Machine-learning estimates for known or invented materials (not calculations):

With ML-DFT (r2SCAN), we obtain for Cd2SrI6 [P-31m] a formation energy per atom of -1.1 eV atom⁻¹.